Estimated by a model fitted to DFT

{"compound": "wurtzite AlN", "space_group": "P63mc", "system": "La at a site normally held by Al and one C atom in place of a host Al atom on neighbouring sites", "method": "surrogate HSE06", "complex binding energy, C_Al(-3) + La_Al(0) + 2 e⁻ → C_Al–La_Al(-5) [eV]": 1.32}
{"compound": "bixbyite In2O3", "system": "Ag at an In site next to Br replacing an O atom", "method": "ML-HSE06", "reaction energy gain for Ag_In(+1) + Br_O(+2) → Ag_In–Br_O(+3) [eV]": 1.63}
{"compound": "α-Al2O3", "system": "substitutional Fe on the Al site in the first coordination shell of one N atom in place of a host O atom", "method": "ML-predicted HSE06", "binding energy at E_F = the conduction band's bottom [eV]": -1.04}
{"compound": "wurtzite GaN", "space_group": "P63mc", "system": "cadmium atom occupying a gallium site paired with an yttrium atom occupying a gallium site", "method": "ML-estimated HSE06", "binding energy for all-neutral constituents [eV]": 0.04}
{"compound": "4H-SiC", "space_group": "P63mc", "system": "Ag_C-V_Si complex", "method": "ML-HSE06", "binding energy of the +1 complex [eV]": 5.44}
{"compound": "polar orthorhombic HfO2", "system": "As substituting for Hf in the first coordination shell of a single In atom replacing Hf", "method": "ML-HSE06", "pair binding energy for a Fermi level at mid-gap [eV]": 0.39}
{"compound": "diamond cubic Si", "system": "interstitial C next to interstitial Co", "method": "ML-predicted HSE06", "complex binding energy, C_i(0) + Co_i(+1) → C_i–Co_i(+1) [eV]": 0.99}
{"compound": "monoclinic ZrO2", "space_group": "P21/c", "system": "barium replacing a zirconium atom paired with strontium substituting for zirconium", "method": "estimated HSE06", "E_B (neutral) [eV]": 1.54}